## tetragonal Pt2Th2Sb [I4mm], neutral Th vacancy defect, Th-rich chemical potentials
ML-r²SCAN results
formation enthalpy: 3.49 eV

## In4Si3GeTe6S8 [P1], neutral Te vacancy, Te-rich
ML-r²SCAN+rVV10 results
formation enthalpy: 1.33 eV

## monoclinic C16H14INO [P21], neutral O vacancy defect, O-rich chemical potentials
ML-r²SCAN results
formation enthalpy: 3.08 eV

## orthorhombic Al4CoNa [Pmma], neutral Al vacancy defect, Al-rich chemical potentials
ML-r²SCAN results
formation enthalpy: 1.77 eV

## monoclinic Zn2SrAs2 [P2/m], neutral Zn vacancy defect, Zn-rich chemical potentials
ML-r²SCAN+rVV10 results
formation enthalpy: 1.38 eV

## triclinic GaNb2ScSr4O12 [P-1], neutral O vacancy defect, O-rich chemical potentials
ML-r²SCAN results
formation enthalpy: 6.07 eV

## orthorhombic CoV2Ge [Imm2], neutral vanadium vacancy defect, V-rich chemical potentials
ML-r²SCAN results
formation enthalpy: 1.43 eV

## hexagonal ordered WSe1.5S0.5 [P-6m2], neutral Se vacancy defect, Se-rich chemical potentials
ML-r²SCAN+rVV10 results
formation enthalpy: 2.99 eV

## tetragonal LaCa4S5 [I4/mmm], neutral Ca vacancy defect, Ca-rich chemical potentials
ML-r²SCAN results
formation enthalpy: 2.43 eV

## orthorhombic HfCrCuS4 [Imma], neutral Hf vacancy defect, Hf-rich chemical potentials
ML-r²SCAN results
formation enthalpy: 7.30 eV

## LiCuFeAlO4 [P3m1], neutral O vacancy, O-rich
ML-r²SCAN results
formation enthalpy: 4.53 eV

## rhombohedral NiCa3LiO6 [R-3c], neutral O vacancy defect, O-rich chemical potentials
ML-r²SCAN results
formation enthalpy: 0.74 eV

## tetragonal In2MgTe4 [P-42m], neutral In vacancy defect, In-rich chemical potentials
ML-r²SCAN+rVV10 results
formation enthalpy: 3.26 eV

## tetragonal Cu3Nb [I4/mmm], neutral Nb vacancy defect, Nb-rich chemical potentials
ML-r²SCAN results
formation enthalpy: 1.83 eV

## orthorhombic Zr5B6 [Cmmm], neutral Zr vacancy defect, Zr-rich chemical potentials
ML-r²SCAN results
formation enthalpy: 4.46 eV

## Rb2Zn2ZrSeS4 [Cmcm], neutral Zr vacancy, Zr-rich
ML-r²SCAN+rVV10 results
formation enthalpy: 7.45 eV

## tetragonal AlMg2AgS4 [I-42m], neutral Al vacancy defect, Al-rich chemical potentials
ML-r²SCAN results
formation enthalpy: 6.59 eV

## monoclinic Be2SnI5 [C2/m], neutral Sn vacancy defect, Sn-rich chemical potentials
ML-r²SCAN+rVV10 results
formation enthalpy: 1.02 eV

## BiSn [Pnma], neutral Sn vacancy, Sn-rich
ML-r²SCAN results
formation enthalpy: 0.63 eV

## Sr8Cu3Ge12O10 [I41md], neutral Cu vacancy, Cu-rich
ML-r²SCAN results
formation enthalpy: 0.74 eV

## rhombohedral Rh6Ir8Al8Ta3 [R3m], neutral Ta vacancy defect, Ta-rich chemical potentials
ML-r²SCAN results
formation enthalpy: 1.68 eV

## monoclinic Ir2NiO4 [P21/c], neutral Ni vacancy defect, Ni-rich chemical potentials
ML-r²SCAN+U results
formation enthalpy: 1.36 eV

## orthorhombic PdAg7Cu4Al3Y7 [Amm2], neutral Cu vacancy defect, Cu-rich chemical potentials
ML-r²SCAN results
formation enthalpy: 0.87 eV

## CaCd3Ti4O12 [P4/mmm], neutral Ti vacancy, Ti-rich
ML-r²SCAN results
formation enthalpy: 13.88 eV